# Machine-learning estimates for real and hypothetical materials (not calculations)

ML-HSE06 predicts that the (130) surface of TlYHgTe3 [Cmcm] (from the bulk band edges) has an ionization potential of 4.91 eV.
ML-r2SCAN+U predicts that the (10-1) surface of La21Nd7Se2O40 [P21] (from the bulk band edges) (remark: 4f levels left out) has an ionization potential of 4.36 eV.
ML-HSE06 gives a (031) slab of Tb2SiO4Se [Pbcm] (from the bulk band edges) (remark: 4f levels left out) an ionization potential of 5.89 eV.
ML-r²SCAN predicts that a (100) slab of CsAs3O8 [C2/c] (from the bulk band edges) has an ionization potential of 6.93 eV.
ML-r²SCAN gives a (110) slab of GaPd2Zr2Sb [I-42d] (from the bulk band edges) an ionization potential of 4.29 eV.
ML-r²SCAN gives a (10-11) slab of beta-Ca3N2 (from the bulk band edges) an ionization potential of 2.90 eV.
ML-r2SCAN+rVV10 gives a (20-21) slab of PuRb2Cl6 [P6_3mc] (from the bulk band edges) an ionization potential of 7.01 eV.
ML-r2SCAN+rVV10 gives a (010) slab of CdMgO2 [Pmc2_1] (from the bulk band edges) an ionization potential of 6.32 eV.
ML-HSE06 predicts that a (010) slab of WHgY2O6 [P2_1/c] (from the bulk band edges) has an ionization potential of 5.55 eV.
ML-r2SCAN+rVV10 predicts that the (0001) surface of Ge3W4Se3S8 [P3] (from the bulk band edges) has an ionization potential of 5.17 eV.
ML-HSE06 predicts that the (001) surface of Zn6O4(BO3)(NO3) [Pmmn] (from the bulk band edges) has an ionization potential of 7.38 eV.
ML-HSE06 gives a (0001) slab of InBaIO6 [P312] (from the bulk band edges) an ionization potential of 5.49 eV.
ML-HSE06 gives a (001) slab of Na3Sn2O8 [P-1] (from the bulk band edges) an ionization potential of 5.91 eV.
ML-HSE06 predicts that the (11-1) surface of LiSn2O3(OH)3 [Cm] (from the bulk band edges) has an ionization potential of 8.26 eV.
ML-r²SCAN gives a (001) slab of SnRbCsTe3 [P-1] (from the bulk band edges) an ionization potential of 4.52 eV.
ML-r²SCAN gives a (10-14) slab of GdRbO2 [R-3m] (from the bulk band edges) an ionization potential of 3.84 eV.